Estimates for ideal, clean interfaces

compound & functional & remark & result \\
\hline
orthorhombic K2Se3 (010) with a cubic RuAl (100) overlayer & ML-estimated r2SCAN+rVV10 & this method failed a lab check: work of separation & work of separation per unit area 3.3 J/m² \\
orthorhombic V2MoO8 (010) with a cubic Co2FeSi (110) overlayer & ML-estimated r2SCAN+rVV10 & this method failed a lab check: work of separation & work of separation per unit area 2.5 J/m² \\
Zr (0001)–ZrSi2 (001) interface & ML-estimated r2SCAN+rVV10 & this method has passed no lab check, and failed one on pairs that react & interface separation energy 3.9 J/m² \\
Pnma MgB4(001) on Pna21 BiInO3(100) & ML-estimated r2SCAN+rVV10 & - & work of separation per unit area 3.1 J/m² \\
orthorhombic CaZrO3 (100) with a cubic Ge (110) overlayer & ML-estimated r2SCAN+rVV10 & - & work of separation per unit area 1.4 J/m² \\
hexagonal Tm (10-10) with a hexagonal CrSb (10-10) overlayer & ML-estimated r2SCAN+rVV10 & - & work of separation per unit area 2.6 J/m² \\
cubic HoNiSb (110) with a cubic YAg (111) overlayer & ML-estimated r2SCAN+rVV10 & this method failed a lab check: work of separation & work of separation per unit area 2.2 J/m² \\
cubic Al (110) with a trigonal Ta2C (01-11) overlayer & ML-estimated r2SCAN+rVV10 & - & work of separation per unit area 3.1 J/m² \\
cubic Pd3Sn (100) with an orthorhombic Cr3C2 (100) overlayer & ML-estimated r2SCAN+rVV10 & - & work of separation per unit area 4.1 J/m² \\
tetragonal ZrO2 (100) with a cubic HoHg (110) overlayer & ML-estimated r2SCAN+rVV10 & this method failed a lab check: work of separation & work of separation per unit area 2.3 J/m² \\
Fm-3m Rb2SnCl6(110) on Pnma Sb2Se3(100) & ML-estimated r2SCAN+rVV10 & - & work of separation per unit area 0.2 J/m² \\
orthorhombic RuAl2 (111) with an orthorhombic Cu2GeTe3 (121) overlayer & ML-estimated r2SCAN+rVV10 & this method failed a lab check: work of separation & work of separation per unit area 1.7 J/m² \\
tetragonal HgCdTe2 (001) [zincblende (100)] with a trigonal PtSe2 (0001) overlayer & ML-estimated r2SCAN+rVV10 & this method failed a lab check: work of separation & work of separation per unit area 0.3 J/m² \\
Fm-3m Rh(100) on P63/mcm Hf5Ge3(0001) & ML-estimated r2SCAN+rVV10 & - & work of separation per unit area 5.4 J/m² \\
P63/mmc Ho(10-11) on Im-3m W(110) & ML-estimated r2SCAN+rVV10 & - & work of separation per unit area 3.6 J/m² \\
orthorhombic Ca2Si (100) with an orthorhombic V2C (010) overlayer & ML-estimated r2SCAN+rVV10 & this method failed a lab check: work of separation & work of separation per unit area 1.9 J/m² \\
hexagonal Hf5Ge3 (10-10) with a cubic LuS (100) overlayer & ML-estimated r2SCAN+rVV10 & - & work of separation per unit area 2.4 J/m² \\
hexagonal NbAu2 (11-20) with a rhombohedral PtTe (0001) overlayer & ML-estimated r2SCAN+rVV10 & - & work of separation per unit area 1.7 J/m² \\
cubic ZnRh2O4 (111) with a W (110) [Im-3m] overlayer & ML-estimated r2SCAN+rVV10 & this method failed a lab check: work of separation & work of separation per unit area 3.1 J/m² \\
P63/mmc Mg(10-11) on I4/mmm Nd2O2Te(103) & ML-estimated r2SCAN+rVV10 & this method failed a lab check: work of separation & work of separation per unit area 0.8 J/m² \\
V (110)–LaScO3 (100) interface & ML-estimated r2SCAN+rVV10 & this method failed a lab check: a work of adhesion's change between two substrates & interface separation energy 2.5 J/m² \\
cubic SiC2N4 (110) with a hexagonal Ru (0001) overlayer & ML-estimated r2SCAN+rVV10 & this method failed a lab check: work of separation & work of separation per unit area 0.9 J/m² \\
cubic Lu2Ti2O7 (100) with a cubic LuRh2 (100) overlayer & ML-estimated r2SCAN+rVV10 & this method failed a lab check: work of separation & work of separation per unit area 2.7 J/m² \\
orthorhombic BaSi2O5 (100) with a cubic Co2MnSi (111) overlayer & ML-estimated r2SCAN+rVV10 & this method failed a lab check: work of separation & work of separation per unit area 0.5 J/m² \\
cubic YAg (110) with a cubic V (100) overlayer & ML-estimated r2SCAN+rVV10 & - & work of separation per unit area 2.8 J/m² \\
cubic Bi2Ir2O7 (110) with a cubic LaMg3 (110) overlayer & ML-estimated r2SCAN+rVV10 & - & work of separation per unit area 4.2 J/m² \\
orthorhombic BaCu2S2 (100) with a tetragonal PaAs2 (001) overlayer & ML-estimated r2SCAN+rVV10 & this method failed a lab check: work of separation & work of separation per unit area 1.5 J/m² \\
orthorhombic Sr2Sn (100) with a monoclinic HfSe3 (10-1) overlayer & ML-estimated r2SCAN+rVV10 & - & work of separation per unit area 1.5 J/m² \\
Imm2 Cu2GeTe3(010) on Fd-3m MgCu2(111) & ML-estimated r2SCAN+rVV10 & - & work of separation per unit area 1.3 J/m² \\
R-3m LiPb(01-12) on Pnma Sr2Si(100) & ML-estimated r2SCAN+rVV10 & this method failed a lab check: work of separation & work of separation per unit area 0.8 J/m² \\
rhombohedral BaSiF6 (11-20) with an orthorhombic SrSn (010) overlayer & ML-estimated r2SCAN+rVV10 & this method failed a lab check: work of separation & work of separation per unit area 0.5 J/m² \\
Fm-3m NbN(100) on Pm-3m YZn(110) & ML-estimated r2SCAN+rVV10 & - & work of separation per unit area 2.2 J/m² \\